Output of a DFT surrogate for known or invented materials (not simulated directly):

Crystal	Symmetry	Theory	Electron-polaron mass m_pol [m_0]
SrCaSi	Pnma	ML-r²SCAN	0.300
CaTa3As2F21	C2	ML-r2SCAN+rVV10 and r2SCAN	14.0
Y3ONS2	C2/m, No. 12	ML-r²SCAN	1.80
Sr6CaIr(BO3)6	R-3, No. 148	ML-r²SCAN	6.5
LiCaF3	Pm-3m, No. 221	ML-r²SCAN	2.11
Ba3NbHCl2F8	R-3m, No. 166	ML-r²SCAN	14.0
MgZn4S5	P3m1	ML-r²SCAN	0.247
CdBAlTe4	I-4, No. 82	ML-r2SCAN+rVV10 and r2SCAN	0.44
SrYInO4	P21/c	ML-r²SCAN	0.58
PbBiO2Br	Cmcm	ML-r²SCAN	0.55
Y2O2(SO4)	C2/c, No. 15	ML-r²SCAN	2.61
La5Y3O12	I212121	ML-r²SCAN	0.98
Cs2NaHf6N9	P6_3/m, No. 176	ML-r²SCAN	0.75
NaHf9P4N19	Pnma	ML-r²SCAN	1.67
ScBi3S6	P6_3/mcm, No. 193	ML-r²SCAN	0.81
TlSbSe2	R-3m, No. 166	ML-r2SCAN+rVV10 and r2SCAN	0.127